Surrogate-model predictions

β-Si3N4, Be(i)-C(Si) / ML-hybrid DFT (HSE06) (remark: shallow levels aren't counted) / (0/-2) defect level above the top of the valence band: 4.33 eV
zircon-type ZrSiO4, interstitial S diffusion, q=-2 / ML-DFT (r2SCAN) / migration barrier: 0.39 eV